Machine-learning estimates, not calculations

At the surrogate r2SCAN+rVV10 level, NiGe(101) (Pnma) deposited on Y2Si2O7(110) (C2/m) (remark: this method failed a lab check: work of separation) shows a work of separation of 1.11 J/m².

According to surrogate r2SCAN+rVV10, Pm-3m HoRh(111) on P63/mmc Pm(0001) has a work of separation of 2.93 J/m².